Machine-learning estimates (not first-principles results)

Pt (111) deposited on rock salt-type NaCl (001) | ML-r2SCAN+rVV10 with HSE06 band edges | E_c − E_F at the interface: 3.78 eV
β-Al1.5In0.5O3/β-Al0.5Ga1.5O3 on β-In0.25Ga1.75O3(010) | an ML model of a dielectric-dependent hybrid + spin-orbit coupling (remark: this method failed a lab check) | valence-band offset (β-Al₁.₅In₀.₅O₃ minus β-Al₀.₅Ga₁.₅O₃): -0.33 eV
HoPtSi (Pnma) | ML-r2SCAN (remark: 4f levels left out) | estimated electronic band gap: 0.00 eV
SrCd₂P₂ (P-3m1), point defect Pᵢ | ML-r2SCAN+rVV10 with HSE06 band edges (remark: further charges may be stable) | (-/0) defect level above the top of the valence band: 0.92 eV
TaP₄S₄Cl₅ (P-1), (001) facet, from the bulk band edges | ML-HSE06 | IP: 6.59 eV
amorphous As38Ta36Al26 oxide | ML-r2SCAN (remark: a learned potential made the glass) | estimated bandgap with tail states: 3.61 eV
amorphous B44Al39Si17 oxynitride with 65% N | ML-r2SCAN with HSE06's shift (remark: a learned potential made the glass; this method failed a lab check) | estimated Tauc gap: 4.64 eV
Ni₃B (001) [Pnma] on Ba₂TiSi₂O₈ (100) [P4bm] | ML-r2SCAN+rVV10 with HSE06 band edges (remark: this method failed a lab check) | E_c − E_F at the interface: 1.52 eV
AgAl₅S₈ (F-43m), point defect Agᵢ | ML-HSE06 (remark: further charges may be stable) | (0/+) defect level above the top of the valence band: 2.42 eV
amorphous Si58Hf33In9 oxide | ML-r2SCAN (remark: a learned potential made the glass) | low-frequency dielectric constant: 7.9
Co₂(PO₄)F (Cc) | ML-HSE06 | electronic dielectric constant: 2.96
AlF₃ (Cmcm), point defect Znᵢ | an ML model of the study of a defect (r2SCAN, against HSE06's band edges) (remark: further charges may be stable) | energy of formation of the defect with the Fermi energy at the gap centre, in the growth limit that favours it: 1.11 eV
Cd(0001) on B2O3(01−11) (trigonal boria structure) | ML-r2SCAN+rVV10 with HSE06 band edges | E_c − E_F at the interface: 2.60 eV
La₃Bi₂Al₃O₁₂ (Ia-3d), (110) facet | ML-r2SCAN | IP: 4.92 eV
Ga in the Ag matrix (T = 600 K) | ML-r2SCAN | free energy of grain boundary segregation: -0.19 eV
ordered Zn₀.₇₅Hg₀.₂₅SiAs₂ (I4₁/acd), point defect Asᵢ | ML-r2SCAN with HSE06 band edges (remark: further charges may be stable) | (0/+) defect level above the top of the valence band: 0.70 eV